These calculated values have been blurred a little, so none is exact.

The table lists the approximate DFT-r2SCAN free energy of segregation to grain boundaries for vanadium dissolved in Al at 850 K as -0.3 eV.
For Y dissolved in Cu at 450 K, the approximate DFT-r2SCAN free energy of segregation to grain boundaries is about -1.53 eV.
For Cl dissolved in Pt at 450 K, the free energy of segregation to grain boundaries at the approximate DFT-r2SCAN level of theory is about -0.92 eV.
In the approximate DFT-r2SCAN description of Sn in Ni at 400 K, the free energy of segregation to grain boundaries is about -0.64 eV.
In approximate DFT-r2SCAN, the free energy of segregation to grain boundaries associated with Cu dissolved in Co at 650 K is about -0.1 eV.
Property: free energy of segregation to grain boundaries; system: Pb dissolved in Co at 500 K; approximate DFT-r2SCAN value: about -1.07 eV.
